The (001) surface plane of NH4InI3 in Pmm2 was studied in ML-r²SCAN+rVV10, where its surface energy equals 0.15 J/m².

Within ML-r²SCAN+rVV10, the (12-1) surface plane of TaOI2Cl in P-1 is found to have a surface energy of 0.15 J/m².

Within ML-r²SCAN+rVV10, the (101) surface plane of Bi2NbO4 in I4/mmm is found to have a surface energy of 0.50 J/m².

Within ML-r²SCAN, the (101) surface plane of Ca2SiSe4 in Pnma is found to have a surface energy of 0.54 J/m².